Estimates, from a fitted model

# ML-estimated incompressibility [GPa]
Co4HfSi8 = 173
NdLi3B2O6 = 91
GdNdO3 = 141
MnCeO3 = 138
Sr7Ta6Si2NiO27 = 135
Ba0.95Sr0.05O = 75
SrFe0.3Co0.7O2 = 105
CdSr2O3 = 101
CrFeGe = 138
NdFeAsO0.9F0.1 = 96
Rb3Ta3P8I2O20 = 25.4
KAl10 (Im-3, No. 204) = 60
Ba0.3Zn0.7O = 111
VSm2 = 46.1
Sb7V3 (Im-3m) = 81
Au2Se (Pn-3m, No. 224) = 51
Sb2O = 52
Ta13O2 = 227
ZnCo (Pm-3m, No. 221) = 148
BaCe2CoO5 (Immm) = 112
CoMn2Al7 = 111
Mn3Al2Fe3O12 = 177
La2Zr2Se0.05O6.95 = 167
Zr2Y2O7 = 167